Machine-learning estimates for known or invented materials (not calculations)

Compound	Functional	Remark	VBM of the film relative to the substrate [eV]
tetragonal BaWO4(001)/hexagonal MoTe2(0001)	ML-r2SCAN+rVV10 with HSE06 band edges	-	-2.90
Cmcm TlI(001) on Pnma NdRhO3(100)	ML-r2SCAN+rVV10 with HSE06 band edges	4f levels left out	-0.28
I-4 ZnGa2Se4(001) on R-3 Ba2BiSbO6(0001)	ML-r2SCAN+rVV10 with HSE06 band edges	-	0.32
rhombohedral MgCO3(10-14)/cubic SrS(100)	ML-r2SCAN+rVV10 with HSE06 band edges	-	-3.00
tetragonal Sr2TiO4(001)/tetragonal Si3Ge(112) [diamond structure (110)], coincidence cell 2	ML-r2SCAN+rVV10 with HSE06 band edges	-	-3.31
rock-salt LiF(100)/orthorhombic Bi2S3(100)	ML-r2SCAN+rVV10 with HSE06 band edges	-	-3.61
cubic Ge(110)/cubic Ge(100), coincidence cell 2	ML-r2SCAN+rVV10 with HSE06 band edges	-	-0.07
tetragonal PbTiO3(210)/rhombohedral IrF3(01-12)	ML-r2SCAN+rVV10 with HSE06 band edges	-	-0.34